Values estimated by a neural network for materials that may not exist.

When NaS$_4$SiSr$_4$ in I$\bar{4}$, #82 (at 300 K) is calculated with ML-r²SCAN, the k$_L$ (no isotope scattering) is 2.5 W m-1 K-1.
We ran ML-r²SCAN on O$_{19}$Ta$_7$Y in P$\bar{6}$c2, #188 and found that its isotopically pure average lattice thermal conductivity at 300 K (r2SCAN, BTE) is 2.1 W m-1 K-1.
When LiSbO2 in C2/m (temperature: 300) is calculated with ML-r2SCAN+D4, the isotopically pure average lattice thermal conductivity at 300 K (r2SCAN, BTE) is 4 W m-1 K-1.
When BaLa2HfO6(O2) in P2/m (at 300 K) is calculated with ML-r²SCAN, the k$_L$ (no isotope scattering) is 4 W m-1 K-1.